Note: every value here is a machine-learned estimate of the named method's result; none was calculated or measured. Some random noise has been added.

Next is a substitutional Sr dopant complexed with N at an interstitial site in α-germanium, where estimated HSE06 puts the pairing energy (neutral pair from neutral constituents, energy released on pairing) at 1.99 eV.
The estimated r2SCAN data give the relaxed adhesion energy (work per area to split the interface, minimized over which surface keeps the impurity) for Zr-terminated aluminium diboride-type ZrB2(0001) coated with Fe(110), with carbon at 3/4 monolayer coverage at the boundary (remark: not checked against measurements) as 5.2 J/m2.
What does estimated HSE06 give for the complex binding energy (neutral defects, positive means attraction) of H on N's site next to interstitial C in BN (F-43m)? about 6.9 eV.
Q: What is the estimated HSE06 binding energy (positive if they attract) (between neutral defects) for H on Si's site next to Sn on Si's site in zinc-blende SiGe (F-43m, an ordered alloy)? A: 0.74 eV.
The short answer is that the estimated HSE06 binding energy of the added interstitial for one lithium atom in an interstitial position held at the vacancy-centred Se3V cluster in diamond-cubic Ge (Fd-3m) (remark: all defects neutral) is about 2.0 eV.
Estimated interfacial dopant segregation energy for the Mo3Ge/Si(111) interface with one sodium atom in an interstitial position (remark: an idealized interface) (estimated r2SCAN): -1.39 eV.
We report the estimated HSE06 binding energy (positive if they attract) (between neutral defects) for a Nb interstitial defect paired with an As substitutional on O in α-quartz germanium(IV) oxide (No. 152) as 2.87 eV.
The estimated HSE06 number for the E_bind for neutral pair from neutral constituents (positive = bound) of a pair made of an interstitial Ni atom and substitutional Hf on the Be site (Ni_i–Hf_Be) in bromellite (BeO) is 0.8 eV.
For an Au_i-Zr_i pair in 2H-tungsten diselenide (P63/mmc), the complex binding energy (neutral defects, positive = bound) expected from estimated HSE06 is 1.2 eV.
Turning to the N_i-Y_Ge associate in diamond-cubic germanium, the estimated HSE06 binding energy (positive if they attract) (between neutral defects) amounts to 2.20 eV.
Question: For Co on Hf's site next to Se on O's site in HfO2 (Pca21), what is the pair binding energy (energy released on pairing) for neutral defects in estimated HSE06? Answer: 1.9 eV.
Note that the estimated HSE06 complex binding energy (energy released on pairing) for neutral pair from neutral constituents for a pair made of a substitutional Hf atom and a substitutional Mo atom (Hf_Si–Mo_Si) in diamond cubic Si (Fd-3m) is 1.90 eV.
The binding energy (drop in energy from two distant neutral defects to one neutral pair) obtained with estimated HSE06 for a complex of one carbon atom in place of a host Mo atom and aluminum substituting for Te at nearest-neighbour separation in monolayer MoTe2 is 2.3 eV.
With the estimated r2SCAN functional, the relaxed work of adhesion for Sr-terminated orthorhombic perovskite-type SrHfO3(101) coated with Co(0001), with boron at a dose of 3.8e14 cm^-2 at the boundary (remark: not checked against measurements) works out to about 2.4 J/m2.
The predicted solute segregation energy (energy with the dopant at its preferred interface site less that with it in the semiconductor) for substitutional zinc at the plane of contact between LaSi2 (ThSi2 type) and SiGe(100) (remark: an idealized interface), using estimated r2SCAN, is about -1.1 eV.
Evaluating the relaxed work of separation for Ag(111) deposited over 6.9e14 atoms/cm² of fluorine on B-terminated aluminium diboride-type TaB2(0001) (remark: this method has passed no lab check, and failed one on pairs that react) with estimated r2SCAN+rVV10 gives 1.2 J/m2.
What does estimated r2SCAN give for the relaxed work of separation of the Co(0001)/zircon-type ScPO4(100) junction incorporating 1.1e15 atoms/cm² of sulfur (remark: not checked against measurements)? 0.1 J/m2.
The relaxed work of separation (impurity left on the energetically preferred surface) obtained with estimated r2SCAN for a layer of Ag(111) on a substrate of Mn5Si3-type Ti5Si3(10-10) with boron at a coverage of 0.95 ML sandwiched between them (remark: not checked against measurements) is about 1.8 J/m2.
